Estimated by a model fitted to DFT

I41/amd Mo2N(001) on Cmmm BiTi8O7(010) by surrogate r2SCAN+rVV10 -> W_sep 2.92 J/m^2
ZrB₂(0001) [P6/mmm] on a BaTiO₃(010) [Amm2] substrate by surrogate r2SCAN+rVV10 (remark: this method failed a lab check: work of separation) -> W_sep 2.44 J/m^2
Na(110) [Im-3m] on a Ba₂NF(10-14) [R-3m] substrate by surrogate r2SCAN+rVV10 (remark: this method failed a lab check: work of separation) -> W_sep 0.34 J/m^2
Sn(100) [I4₁/amd] on a TmIn₃(111) [Pm-3m] substrate by surrogate r2SCAN+rVV10 -> W_sep 1.37 J/m^2
TiB₂(0001) [P6/mmm] on a B₆As(0001) [R-3m] substrate by surrogate r2SCAN+rVV10 (remark: this method failed a lab check: work of separation) -> W_sep 5.59 J/m^2
Hf₂Te(001) [C2/m] on a BN(110) [F-43m] substrate by surrogate r2SCAN+rVV10 (remark: this method failed a lab check: work of separation) -> W_sep 1.11 J/m^2
C2/m BiSe2(10-1) on P63/mmc InSe(0001) by surrogate r2SCAN+rVV10 -> W_sep 0.25 J/m^2
P63/mmc NbSe2(0001) on Ima2 Sr2In2O5(100) by surrogate r2SCAN+rVV10 (remark: this method failed a lab check: work of separation) -> W_sep 0.79 J/m^2
Ga(100) [Cmce] on a Ta₂B(101) [I4/mcm] substrate by surrogate r2SCAN+rVV10 -> W_sep 3.53 J/m^2
ZrPtGe(001) [Pnma] on a Ni₂Ge(001) [Pnma] substrate by surrogate r2SCAN+rVV10 -> W_sep 3.58 J/m^2
TmAu(110) [Pm-3m] on a Ba₂Nb₅O₉(001) [P4/mmm] substrate by surrogate r2SCAN+rVV10 -> W_sep 1.82 J/m^2
TiSi(110) [Pnma] on a Li(110) [Im-3m] substrate by surrogate r2SCAN+rVV10 -> W_sep 1.87 J/m^2
NbAu₂(11-20) [P6/mmm] on a NaYS₂(10-14) [R-3m] substrate by surrogate r2SCAN+rVV10 (remark: this method failed a lab check: work of separation) -> W_sep 1.29 J/m^2
Nb₃Se₄(10-10) [P6₃/m] on a Pt₂Si(112) [I4/mmm] substrate by surrogate r2SCAN+rVV10 -> W_sep 1.63 J/m^2
Pt₃Sn(111)–YVO₄(100) interface by surrogate r2SCAN+rVV10 (remark: this method failed a lab check: a work of adhesion's change between two substrates) -> W_sep 0.63 J/m^2
CuAu(101)–LaInO₃(100) interface by surrogate r2SCAN+rVV10 (remark: this method failed a lab check: a work of adhesion's change between two substrates) -> W_sep 1.17 J/m^2
In(001) [I4/mmm] on a ScRh₃(110) [Pm-3m] substrate by surrogate r2SCAN+rVV10 -> W_sep 3.37 J/m^2
Ag₂MoO₄(111) [Fd-3m] on a ScN(100) [Fm-3m] substrate by surrogate r2SCAN+rVV10 -> W_sep 1.08 J/m^2
K(110) [Im-3m] on a Ba₃SnO(110) [Pm-3m] substrate by surrogate r2SCAN+rVV10 -> W_sep 0.42 J/m^2
Mo₅Si₃(101) [I4/mcm] on a LiPd(10-11) [P-6m2] substrate by surrogate r2SCAN+rVV10 -> W_sep 2.84 J/m^2
YB₂(11-20) [P6/mmm] on a KHgF₃(110) [Pm-3m] substrate by surrogate r2SCAN+rVV10 (remark: this method failed a lab check: work of separation) -> W_sep 3.42 J/m^2
PtCoO₂(01-12) [R-3m] on a HfTe₃(001) [P2₁/m] substrate by surrogate r2SCAN+rVV10 -> W_sep 0.89 J/m^2
Ta₂B(101) [I4/mcm] on a Sb₂Te(0001) [P-3m1] substrate by surrogate r2SCAN+rVV10 -> W_sep 2.42 J/m^2
TbZn(110) [Pm-3m] on a Ca₂Ta₂O₇(110) [Fd-3m] substrate by surrogate r2SCAN+rVV10 (remark: this method failed a lab check: work of separation) -> W_sep 1.68 J/m^2
ZnTe(110) [F-43m] on a HfO₂(100) [P4₂/nmc] substrate by surrogate r2SCAN+rVV10 -> W_sep 0.63 J/m^2
LaZn(100) [Pm-3m] on a Hf₃AlN(001) [Cmcm] substrate by surrogate r2SCAN+rVV10 -> W_sep 2.74 J/m^2
YB₄(100) [P4/mbm] on a Co(110) [Fm-3m] substrate by surrogate r2SCAN+rVV10 -> W_sep 2.38 J/m^2
Amm2 KNbO3(010) on P31c Si3N4(10-10) by surrogate r2SCAN+rVV10 -> W_sep 2.38 J/m^2
Tc(0001) [P6₃/mmc] on a TiB₂(0001) [P6/mmm] substrate by surrogate r2SCAN+rVV10 -> W_sep 5.81 J/m^2
P63/mmc Be(0001) on Immm CsS(010) by surrogate r2SCAN+rVV10 (remark: this method failed a lab check: work of separation) -> W_sep 0.81 J/m^2
Pm-3m CuAu3(100) on P42/mnm MnF2(100) by surrogate r2SCAN+rVV10 (remark: this method failed a lab check: work of separation) -> W_sep 0.62 J/m^2
R-3m LiPb(10-11) on Cmc21 Mg2PN3(100) by surrogate r2SCAN+rVV10 (remark: this method failed a lab check: work of separation) -> W_sep 1.55 J/m^2